Machine-learning estimates, not calculations

Formula & Functional & Remark & Work of separation [J/m²] \\
\hline
MAX-phase Ti2AlN(10-10) with an orthorhombic Co2Si(001) overlayer & estimated r²SCAN+rVV10 & - & 2.32 \\
cubic NbC(100) with a tetragonal HfSiS(001) overlayer & estimated r²SCAN+rVV10 & - & 0.7 \\
rhombohedral Ba2PCl(01-12) with a tetragonal WSi2(110) overlayer & estimated r²SCAN+rVV10 & this method failed a lab check: work of separation & 0.84 \\
tetragonal ZnSnP2(110) with a cubic PtSn2(110) overlayer & estimated r²SCAN+rVV10 & this method failed a lab check: work of separation & 1.03 \\
P6/mmm BaAg5(11-21) on Cmcm Gd3NbO7(010) & estimated r²SCAN+rVV10 & this method failed a lab check: work of separation & 1.15 \\
triclinic Te3SeO8(001) with a tetragonal HgCdTe2(100) [zincblende (110)] overlayer & estimated r²SCAN+rVV10 & - & 0.28 \\
Fd-3m YRh2(110) on Pm-3n W(100) & estimated r²SCAN+rVV10 & - & 5.09 \\
cubic ZrO2(111) with a L12 HfIr3(111) overlayer & estimated r²SCAN+rVV10 & this method failed a lab check: work of separation & 1.64 \\
trigonal SrMg2N2(0001) with a tetragonal TiH2(112) overlayer & estimated r²SCAN+rVV10 & this method failed a lab check: work of separation & 2.01 \\
Fm-3m Co2MnSi(211) on P42/mnm MoO2(100) & estimated r²SCAN+rVV10 & - & 1.71 \\
orthorhombic Pd7Se4(010) with an orthorhombic CuTe(001) overlayer & estimated r²SCAN+rVV10 & - & 0.98 \\
hexagonal YCu5(0001) with a monoclinic MoO2(100) overlayer & estimated r²SCAN+rVV10 & - & 2.22 \\
R-3m PdCoO2(01-15) on Fd-3m LaRu2(111) & estimated r²SCAN+rVV10 & - & 3.28 \\
P213 PdGa(110) on Pm-3m FeCo(110) & estimated r²SCAN+rVV10 & - & 3.56 \\